Ca$_{2}$Mg$_{3}$Cu$_{2}$ in C2/m by ML-DFT-r2SCAN → Im ε$_{inter}$ at ħω = 1.25 eV 20.2
Hf6Ga4Pd3W2 in P-4m2 by ML-DFT-r2SCAN → Im ε$_{inter}$ at ħω = 1.25 eV 28.7
AlO$_6$Sr$_2$Ti in Fm-3m by ML-r2SCAN+U → Im ε$_{inter}$ at ħω = 1.25 eV 0.282
Ta4PtC2 in Cmcm by ML-DFT-r2SCAN → Im ε$_{inter}$ at ħω = 1.25 eV 34.7
Y$_{4}$Ti$_{6}$GaCu$_{2}$Pt$_{9}$ in P2/m by ML-DFT-r2SCAN → Im ε$_{inter}$ at ħω = 1.25 eV 31.9
Cu$_{3}$Ga$_{3}$Zn$_{2}$ in Pm by ML-DFT-r2SCAN → Im ε$_{inter}$ at ħω = 1.25 eV 29.2
Pd$_{3}$Sc$_{7}$Sn$_{3}$ in P4/mbm by ML-DFT-r2SCAN → Im ε$_{inter}$ at ħω = 1.25 eV 27.3
Li$_{2}$Pd$_{3}$AuH$_{3}$ in P-62m by ML-DFT-r2SCAN → Im ε$_{inter}$ at ħω = 1.25 eV 15.9
MgZrRhCu in F-43m by ML-DFT-r2SCAN → Im ε$_{inter}$ at ħω = 1.25 eV 12.6
Cs2In6Sn2Pd in P-62m by ML-DFT-r2SCAN → Im ε$_{inter}$ at ħω = 1.25 eV 32.5
MnVSe$_{4}$ in C2/m by ML-r2SCAN+rVV10 → Im ε$_{inter}$ at ħω = 1.25 eV 13.6
Sc$_{4}$VRu$_{5}$ in P4/mmm by ML-DFT-r2SCAN → Im ε$_{inter}$ at ħω = 1.25 eV 17.8
V$_{3}$MoMn$_{2}$ in P4/mmm by ML-DFT-r2SCAN → Im ε$_{inter}$ at ħω = 1.25 eV 39.0
ScPd$_{2}$ in Cmcm by ML-DFT-r2SCAN → Im ε$_{inter}$ at ħω = 1.25 eV 18.6
Sr$_{2}$La$_{8}$BiPb$_{6}$Au$_{2}$ in C2/c by ML-r2SCAN+rVV10 → Im ε$_{inter}$ at ħω = 1.25 eV 21.3
CaSc$_{3}$In$_{4}$Cu$_{4}$Ni$_{4}$ in R-3m by ML-DFT-r2SCAN → Im ε$_{inter}$ at ħω = 1.25 eV 23.7
Sr3Ag2Sb7 in R-3m by ML-DFT-r2SCAN → Im ε$_{inter}$ at ħω = 1.25 eV 23.0
Li$_{4}$Sn$_{2}$H in Cmmm by ML-DFT-r2SCAN → Im ε$_{inter}$ at ħω = 1.25 eV 5.27
LuFe$_{4}$Au in F-43m by ML-DFT-r2SCAN → Im ε$_{inter}$ at ħω = 1.25 eV 35.0
Sc$_{6}$Ru$_{5}$Ir in Immm by ML-DFT-r2SCAN → Im ε$_{inter}$ at ħω = 1.25 eV 3.61
BaYAgAu in P4mm by ML-DFT-r2SCAN → Im ε$_{inter}$ at ħω = 1.25 eV 12.4
Y8MgAs8Pd3 in Pmm2 by ML-DFT-r2SCAN → Im ε$_{inter}$ at ħω = 1.25 eV 9.8
CuAu$_{2}$Zn$_{4}$ in R-3m by ML-DFT-r2SCAN → Im ε$_{inter}$ at ħω = 1.25 eV 27.3
ZrAlHf in Cm by ML-DFT-r2SCAN → Im ε$_{inter}$ at ħω = 1.25 eV 25.8